Estimates for ideal, clean interfaces

orthorhombic Co₂Si(101)/tetragonal ZrS(001) / ML-predicted r2SCAN+rVV10 / work of separation per unit area: 2.3 J/m²
tetragonal Ni₂B(101)/cubic C(100) / ML-predicted r2SCAN+rVV10 (remark: this method failed a lab check: work of separation) / work of separation per unit area: 4.2 J/m²
A-type Nd₂O₃(0001)/tetragonal Ga₂Te₅(100) / ML-predicted r2SCAN+rVV10 / work of separation per unit area: 0.4 J/m²
pyrite-type PdAs₂(100)/tetragonal FeGa₃(001) / ML-predicted r2SCAN+rVV10 (remark: this method failed a lab check: work of separation) / work of separation per unit area: 2.1 J/m²
Pm-3m YPd3(100) on R-3m RbLuSe2(0001) / ML-predicted r2SCAN+rVV10 (remark: this method failed a lab check: work of separation) / work of separation per unit area: 0.5 J/m²
Pm-3m HfIr3(111) on Fd-3m LaPt2(111) / ML-predicted r2SCAN+rVV10 / work of separation per unit area: 4.2 J/m²
rhombohedral PdCoO₂(0001)/monoclinic TiO(001) / ML-predicted r2SCAN+rVV10 / work of separation per unit area: 4.5 J/m²
hexagonal TaB₂(10-11)/cubic HfPdSn(100) / ML-predicted r2SCAN+rVV10 (remark: this method failed a lab check: work of separation) / work of separation per unit area: 2.7 J/m²
hexagonal SrAg₅(0001)/orthorhombic Ge₂ON₂(110) / ML-predicted r2SCAN+rVV10 (remark: this method failed a lab check: work of separation) / work of separation per unit area: 2.4 J/m²
monoclinic Zn₂V₂O₇(110)/tetragonal LaOCl(001) / ML-predicted r2SCAN+rVV10 / work of separation per unit area: 0.3 J/m²
monoclinic Pt₃Si(110)/trigonal GaPO₄(0001) / ML-predicted r2SCAN+rVV10 (remark: this method failed a lab check: work of separation) / work of separation per unit area: 1.8 J/m²
P63/mmc La(0001) on Pm-3m Sc3InN(110) / ML-predicted r2SCAN+rVV10 / work of separation per unit area: 1.9 J/m²
tetragonal ZrH₂(101)/tetragonal Bi₂O₂Se(101) / ML-predicted r2SCAN+rVV10 (remark: this method failed a lab check: work of separation) / work of separation per unit area: 0.9 J/m²
Fm-3m CaO(100) on I41/a BaMoO4(001) / ML-predicted r2SCAN+rVV10 / work of separation per unit area: 0.5 J/m²
rhombohedral KYS₂(10-14)/tetragonal Ga₂AsP(100) [zincblende (110)] / ML-predicted r2SCAN+rVV10 / work of separation per unit area: 0.7 J/m²
trigonal Ge₂Sb₂Te₅(0001)/trigonal Ge₂As₂Te₅(0001) / ML-predicted r2SCAN+rVV10 / work of separation per unit area: 0.3 J/m²